Learned estimates of DFT results for real and hypothetical materials (not simulated directly)

When S_{P} in trigonal BaMg2P2 [P-3m1] is calculated with ML-DFT-HSE06 (remark: further charges may be stable), the transition level above valence band (+1/0) is 1.79 eV.

When Mn_{Ga} in tetragonal FeGa3 [P42/mnm] is calculated with ML-r2SCAN with HSE06 band edges (remark: further charges may be stable), the transition level above valence band (+1/0) is 0.45 eV.

We ran ML-DD-RSH-CAM on Fe_{O} in orthorhombic Bi2O2(SeO4) [Ccce] (remark: further charges may be stable) and found that its transition level above valence band (+1/0) is 2.99 eV.

We ran ML-r2SCAN with HSE06 band edges on F_{O} in triclinic La6TeSeO14 [P1] (remark: further charges may be stable) and found that its transition level above valence band (+1/0) is 2.30 eV.

We ran ML-DFT-HSE06 on Vac_{As} in orthorhombic NaS2O5(AsO4) [P212121] (remark: further charges may be stable) and found that its transition level above valence band (+1/0) is 1.65 eV.

We ran ML-DFT-HSE06 on P_{S} in orthorhombic CaB4S7 [Pmn21] (remark: further charges may be stable) and found that its transition level above valence band (+1/0) is 0.65 eV.

We ran ML-r2SCAN with HSE06 band edges on C_{N} in cubic Sn3N4 [Fd-3m] (remark: further charges may be stable) and found that its transition level above valence band (+1/0) is 0.87 eV.

When Br on Te's site in TeSe2 [R-3m] is calculated with ML-DFT-HSE06 (remark: further charges may be stable), the transition level above valence band (+1/0) is 0.40 eV.

We ran ML-r2SCAN with HSE06 band edges on Vac_{O} in rhombohedral CsDyO2 [R-3m] (remark: further charges may be stable; 4f levels left out) and found that its transition level above valence band (+1/0) is 4.06 eV.

We ran ML-DD-RSH-CAM on Si_{Al} in tetragonal GaAlP2 [P-4m2] (remark: further charges may be stable) and found that its transition level above valence band (+1/0) is 2.34 eV.

We ran ML-DFT-HSE06 on As_{Si} in monoclinic Cu2MgSiSe3S [Cm] (remark: further charges may be stable) and found that its transition level above valence band (+1/0) is 1.08 eV.

We ran ML-DD-RSH-CAM on Cu_{i} in monoclinic Sr3TiCu3S13 [Cm] (remark: further charges may be stable) and found that its transition level above valence band (+1/0) is 1.56 eV.

When interstitial O in Ti2VO4 [Cmmm] is calculated with ML-DFT-HSE06 (remark: further charges may be stable), the transition level above valence band (+1/0) is 0.29 eV.

When H_{i} in orthorhombic K2TiO3 [Cmcm] is calculated with ML-DD-RSH-CAM (remark: further charges may be stable), the transition level above valence band (+1/0) is 5.02 eV.

When Gd_{Mg} in monoclinic Mg2GeI6 [P21/c] is calculated with ML-DD-RSH-CAM (remark: further charges may be stable; 4f levels left out), the transition level above valence band (+1/0) is 2.82 eV.

We ran ML-DFT-HSE06 on S_{i} in orthorhombic Ge2Bi2TeSeS10 [Cmcm] (remark: further charges may be stable) and found that its transition level above valence band (+1/0) is 0.47 eV.